Surrogate-model predictions

tetragonal TiGa3 (112)/tetragonal TaAs (103) interface by estimated r2SCAN+rVV10 => work of separation 1.99 J/m²
AlB2-type YSi2 (10-10)/cubic ScNiBi (110) interface by estimated r2SCAN+rVV10 (remark: this method failed a lab check: work of separation) => work of separation 1.81 J/m²